Machine-learning estimates:

CaFe2O4-type SrY2O4 (001) on cubic Si (110), lattice match 2 | ML-r2SCAN+rVV10 with HSE06 band edges | Ev(SrY2O4) - Ev(Si): -3.42 eV
R-3 CaPdF6(01-12) on Fm-3m PbS(110), fit 2 | ML-r2SCAN+rVV10 with HSE06 band edges | Ev(CaPdF6) - Ev(PbS): -3.91 eV
cubic SnF3 (110) on tetragonal AgAlSe2 (101) | ML-r2SCAN+rVV10 with HSE06 band edges | Ev(SnF3) - Ev(AgAlSe2): -1.94 eV
P-3m1 Nd2O2Se(0001) on F-43m InP(110) | ML-r2SCAN+rVV10 with HSE06 band edges (remark: 4f levels left out) | Ev(Nd2O2Se) - Ev(InP): -0.28 eV